ML-r2SCAN+U predicts that Na2MnF4 (P4122) has a ΔEf of -3.0 eV/atom.